Estimates, from a fitted model

Columns: ML-estimated elastic modulus [GPa]; ML-estimated melting point [kelvin]; ML-estimated bulk modulus [GPa]
N5P4 is 170 1000 87
Fe3.4Ge0.6N0.95 is 190 1300 174
MnPt2Al is 160 1700 192
ZrC0.6N0.4 is 430 3400 240
RbScTiS4 is 52 1300 35.8
Ti3Si0.7Ge0.3C2 (P6_3/mmc, #194) is 330 2500 176
Ti2PC is 320 2500 195
sodium bromite is 32 580 24.9
AgH6N3O4 is 18 360 16.9
RhFe2 is 180 1700 171
Ge5H7N2Cl3 is 23 470 15.2
Sr0.97Ba0.03S2 (C2/c, #15) is 63 1400 52
Ti6Ta7 is 80 2000 139
Ni4Sb6.8Sn5.2 is 110 940 85
GdNd4Ge4 (P4_12_12, #92) is 90 1700 69
Zr0.87Y0.13O1.926 is 210 2300 180
Ti6AlSiN4 is 310 2400 207
Y12Zr3Si10C2 is 160 2000 94
Cr8Ti2C9N is 360 2100 261
AgO2 is 90 880 79
HfAl0.0097C0.9603 is 440 4100 244
Ti0.65Ta0.11V0.24C0.38B0.62 is 430 2800 225
SnFe2La2O7 is 150 1900 144
Ti6Ta4In7N3 is 190 1700 156